Learned estimates of DFT results for possibly hypothetical materials

With ML-r²SCAN+rVV10, we obtain for CrRhS3 (R-3) (remark: without LO-TO splitting) a maximum zone-center phonon frequency (no LO-TO splitting) of 388 cm^-1. Calculations on Ca4Zn2Ni3F18 (P-1) with ML-r2SCAN (remark: without LO-TO splitting) yield a maximum zone-center phonon frequency (no LO-TO splitting) of 512 cm^-1. Calculations on YCo(BO3)2 (P2/c) with ML-r²SCAN+U (remark: without LO-TO splitting) yield a maximum zone-center phonon frequency (no LO-TO splitting) of 1304 cm^-1. Calculations on Na3NdAg3F12 (R-3) with ML-r2SCAN (remark: without LO-TO splitting) yield a maximum zone-center phonon frequency (no LO-TO splitting) of 473 cm^-1. Calculations on Pb2(PO4)I (P21/c) with ML-PBEsol+U (remark: without LO-TO splitting) yield a maximum zone-center phonon frequency (no LO-TO splitting) of 1052 cm^-1. Calculations on Ag2SnS2Se (Cmc21) with ML-r²SCAN+rVV10 (remark: without LO-TO splitting) yield a maximum zone-center phonon frequency (no LO-TO splitting) of 346 cm^-1. Calculations on Mg3NbON3 (R3m) with ML-r2SCAN (remark: without LO-TO splitting) yield a maximum zone-center phonon frequency (no LO-TO splitting) of 745 cm^-1. With ML-r2SCAN, we obtain for Ba10CaNp7Pt7O46 (P312) (remark: without LO-TO splitting) a maximum zone-center phonon frequency (no LO-TO splitting) of 759 cm^-1. Calculations on Cs8HgIn10 (P4/nnc) with ML-r2SCAN (remark: without LO-TO splitting) yield a maximum zone-center phonon frequency (no LO-TO splitting) of 178 cm^-1. With ML-r2SCAN, we obtain for Sm2MgSiO6 (P21/c) (remark: without LO-TO splitting) a maximum zone-center phonon frequency (no LO-TO splitting) of 758 cm^-1. With ML-r2SCAN, we obtain for Mg6Ni16Ga7 (P2/m) (remark: without LO-TO splitting) a maximum zone-center phonon frequency (no LO-TO splitting) of 332 cm^-1. Calculations on TlBa2SbO6 (Fm-3m) with ML-r2SCAN (remark: without LO-TO splitting) yield a maximum zone-center phonon frequency (no LO-TO splitting) of 710 cm^-1. Calculations on BaMnTeO6 (P312) with ML-r2SCAN (remark: without LO-TO splitting) yield a maximum zone-center phonon frequency (no LO-TO splitting) of 694 cm^-1. With ML-r²SCAN+rVV10, we obtain for CdSbAs (P3m1) (remark: without LO-TO splitting) a maximum zone-center phonon frequency (no LO-TO splitting) of 178 cm^-1. With ML-HSE06+D3, we obtain for PtS2 (R-3m) (remark: without LO-TO splitting) a maximum zone-center phonon frequency (no LO-TO splitting) of 359 cm^-1. Calculations on TlSrI3 (Cmcm) with ML-r²SCAN+rVV10 (remark: without LO-TO splitting) yield a maximum zone-center phonon frequency (no LO-TO splitting) of 135 cm^-1. With ML-r2SCAN, we obtain for ScTa6Ge (Cmcm) (remark: without LO-TO splitting) a maximum zone-center phonon frequency (no LO-TO splitting) of 256 cm^-1. With ML-r2SCAN, we obtain for BaPb2O5 (C2/m) (remark: without LO-TO splitting) a maximum zone-center phonon frequency (no LO-TO splitting) of 616 cm^-1. Calculations on LaScS3 (Pnma) with ML-r2SCAN (remark: without LO-TO splitting) yield a maximum zone-center phonon frequency (no LO-TO splitting) of 364 cm^-1. With ML-r²SCAN+U, we obtain for YV3O6 (R-3) (remark: without LO-TO splitting) a maximum zone-center phonon frequency (no LO-TO splitting) of 680 cm^-1. Calculations on Sr2MgN2 (P1) with ML-r²SCANh (remark: without LO-TO splitting) yield a maximum zone-center phonon frequency (no LO-TO splitting) of 548 cm^-1. Calculations on Cu2WO5 (C2/c) with ML-r2SCAN (remark: without LO-TO splitting) yield a maximum zone-center phonon frequency (no LO-TO splitting) of 887 cm^-1. With ML-r2SCAN, we obtain for YScGa26N28 (P3) (remark: without LO-TO splitting) a maximum zone-center phonon frequency (no LO-TO splitting) of 734 cm^-1. With ML-r2SCAN, we obtain for CdSc(CN2)N (R3m) (remark: without LO-TO splitting) a maximum zone-center phonon frequency (no LO-TO splitting) of 2033 cm^-1. Calculations on Mg2HfO4 (Pnma) with ML-r²SCANh (remark: without LO-TO splitting) yield a maximum zone-center phonon frequency (no LO-TO splitting) of 777 cm^-1. Calculations on AgGa5Se4S4 (P-42m) with ML-r2SCAN (remark: without LO-TO splitting) yield a maximum zone-center phonon frequency (no LO-TO splitting) of 367 cm^-1. With ML-r2SCAN, we obtain for Ba5GaCuGeP12 (P1) (remark: without LO-TO splitting) a maximum zone-center phonon frequency (no LO-TO splitting) of 445 cm^-1. Calculations on Ta8O5N3 (R-3m) with ML-r2SCAN (remark: without LO-TO splitting) yield a maximum zone-center phonon frequency (no LO-TO splitting) of 678 cm^-1. Calculations on SrV2SbO8 (C2/m) with ML-r²SCAN+U (remark: without LO-TO splitting) yield a maximum zone-center phonon frequency (no LO-TO splitting) of 923 cm^-1. With ML-r²SCAN+U, we obtain for CrO(PO4) (Pnma) (remark: without LO-TO splitting) a maximum zone-center phonon frequency (no LO-TO splitting) of 1208 cm^-1. Calculations on YAsO4 (P21/c) with ML-r2SCAN (remark: without LO-TO splitting) yield a maximum zone-center phonon frequency (no LO-TO splitting) of 907 cm^-1. With ML-r²SCANh, we obtain for KMgAs5O14 (Pc) (remark: without LO-TO splitting) a maximum zone-center phonon frequency (no LO-TO splitting) of 996 cm^-1.